Estimates, from a fitted model

For each compound: ML-estimated refractive index; ML-estimated volume per atom [Å³ per atom]; ML-estimated thermal conductivity [W/m·K]
O7Pt2Y2, 2.4 11.89 6.7
Cmmm FeI4Li2, 2.1 30.7 0.91
Cmce CsLiS, 2.0 26.7 1.18
BrHNa2O, 1.5 18.26 1.97
CsMoO6Ta, 2.0 16.40 1.57
H2KO4V, 1.7 12.73 1.63
OP2, 2.4 19.51 13.3
P312 BiGeO6Ta, 2.3 12.94 2.52